## a-Ta0.86Ge0.14O2.43
ML-r2SCAN with HSE06's shift results
remark: a learned potential made the glass; this method failed a lab check
predicted Tauc gap: 4.74 eV